Estimated by a model fitted to DFT

Pmmn CuTe(001) on Pm-3m PdCu3(111) | surrogate r2SCAN+rVV10 | interfacial work of separation: 1.21 J/m²
Cu(100) grown on MgH<sub>2</sub>(100) | surrogate r2SCAN+rVV10 (remark: this method failed a lab check: work of separation) | interfacial work of separation: 1.59 J/m²
Hf(0001) grown on BaO(100) | surrogate r2SCAN+rVV10 (remark: this method failed a lab check: work of separation) | interfacial work of separation: 1.49 J/m²
ThSe(100) grown on RbSmO<sub>2</sub>(0001) | surrogate r2SCAN+rVV10 (remark: this method failed a lab check: work of separation) | interfacial work of separation: 0.2 J/m²
Ga(010) on HfN(110) (rock salt structure) | surrogate r2SCAN+rVV10 (remark: this method has passed no lab check, and failed one on pairs that react) | interfacial work of separation: 2.59 J/m²
P63mc ZnO(0001)A on Fm-3m Ar(111) | surrogate r2SCAN+rVV10 | interfacial work of separation: 0.06 J/m²
NbIr<sub>3</sub>(100) grown on ZnSe(110) | surrogate r2SCAN+rVV10 (remark: this method failed a lab check: work of separation) | interfacial work of separation: 2.22 J/m²
NiPS<sub>3</sub>(001) grown on Ba<sub>5</sub>Nb<sub>4</sub>O<sub>15</sub>(0001) | surrogate r2SCAN+rVV10 | interfacial work of separation: 0.46 J/m²
I4/mcm Fe2B(211) on R-3m HgIn(01-12) | surrogate r2SCAN+rVV10 | interfacial work of separation: 1.99 J/m²
Rh(110) grown on BaMoO<sub>3</sub>(111) | surrogate r2SCAN+rVV10 | interfacial work of separation: 3.7 J/m²
Ti<sub>3</sub>AlC<sub>2</sub>(0001) grown on YAlO<sub>3</sub>(110) | surrogate r2SCAN+rVV10 (remark: this method failed a lab check: work of separation) | interfacial work of separation: 2.47 J/m²
TiSi(110) with a Ti(0001) overlayer | surrogate r2SCAN+rVV10 (remark: this method has passed no lab check, and failed one on pairs that react) | interfacial work of separation: 3.85 J/m²